Estimates, from a fitted model

Table. ML-estimated volume per atom [Å³].
CaMg0.97Sr0.03AsF = 19.2
Zn4AlFeO7 = 10.8
Fe3Cd2Nb3O14 = 12.1
PH9N2S4 = 13.2
CsFeAlTa2HO9 = 13.2
HoH2P4O6 = 14.2
Sm5Li6Te20P4 (C2/c) = 30
Ga2Mg2H2OF10 = 10.4